Values estimated by a neural network for known or invented materials:

* amorphous Ni28W40Si20B12: ML-r2SCAN (remark: a learned potential made the glass) density ρ 12.8 g/cm3
* Ta2MnSe4S2 [C2/m]: ML-r²SCAN+rVV10 predicted bandgap energy 0.0 eV
* Ge/AlGaAs (Al content 56.25%), coherently strained to (001)-oriented Si0.25Ge0.75: ML-HSE06 + spin-orbit coupling (remark: this method failed a lab check) conduction band offset Ec(second layer) − Ec(first layer) 0.2 eV
* a-GeAsSe (atomic ratio Ge:As:Se = 6:34:60): ML-r²SCAN+rVV10 (remark: a learned potential made the glass) density ρ 4.4 g/cm3
* cubic ScAl3(100)/orthorhombic CsCuO(110): ML-r²SCAN+rVV10 (remark: this method failed a lab check) work of interfacial separation 0.3 J m⁻²
* amorphous Al55Si25La20 oxide: an ML model of a learned potential density ρ 3.6 g/cm3
* monolayer phosphorene on Al(110): ML-r²SCAN+rVV10 work of adhesion W_adh for rigid separation 0.9 J m⁻²
* ZrO(CO3) [No. 12]: ML-r2SCAN electronic dielectric constant 3.4
* Zr2TiO6 [No. 29]: ML-r²SCANh ΔHf -3.6 eV per atom
* InSbSe [No. 12], neutral indium-site vacancy, In-rich: ML-r2SCAN formation energy E_f 2.1 eV
* CaScTe2 [No. 166]: ML-r²SCAN+rVV10 ΔHf -1.6 eV per atom
* P2S3 [No. 14], germanium at the sulfur position, in the growth that favours it most: ML-r²SCAN+rVV10 with HSE06 band edges (remark: further charges may be stable) formation energy ΔEf with the Fermi level at the center of the bandgap 1.8 eV
* a-Si23.7Y15.5B3.9O18.2N38.7: ML-r²SCAN+rVV10 (remark: a learned potential made the glass) formation energy per atom -2.0 eV per atom
* a-Nb18.7Hf11.5O69.8: ML-r²SCAN+rVV10 (remark: a learned potential made the glass) density ρ 5.9 g/cm3
* MnY2F8 [No. 14]: ML-HSE06 electronic dielectric constant 2.3
* Ti(TeO3)2 [No. 14], titanium antisite on the tellurium site: ML-r²SCAN with HSE06 band edges (remark: further charges may be stable) (0/-1) CTL above the VBM 3.1 eV